| formula | symmetry | functional | predicted bandgap [eV] |
|---|---|---|---|
| EuBeH4 | Pm | ML-hybrid DFT (HSE06) | 1.67 |
| Ba3O9Sb2Zn | P-3m1 | ML-hybrid DFT (HSE06) | 1.75 |
| AuK2 | P6_3/mmc | ML-hybrid DFT (HSE06) | 0.00 |
| Li8S6Ti | P6_3cm | ML-G0W0 with spin-orbit coupling | 4.27 |